Surrogate-model predictions

ML-estimated r²SCAN+rVV10 predicts that R-3c LaCuO3(01-12) on P21/m PbTi3O7(100) (remark: this method failed a lab check: work of separation) has a work of separation (WoS) of 0.79 J m-2. ML-estimated r²SCAN+rVV10 gives tetragonal SrCu<sub>2</sub>O<sub>2</sub>(100) grown on monoclinic AlGa<sub>3</sub>N<sub>4</sub>(010) [wurtzite (11-20)] a work of separation (WoS) of 2.09 J m-2. ML-estimated r²SCAN+rVV10 predicts that cubic CsPbBr<sub>3</sub>(110) grown on orthorhombic AlO<sub>2</sub>H(100) has a work of separation (WoS) of 0.36 J m-2. ML-estimated r²SCAN+rVV10 predicts that P-62m TaN(10-11) on Fm-3m RbCl(100) (remark: this method failed a lab check: work of separation) has a work of separation (WoS) of 0.66 J m-2.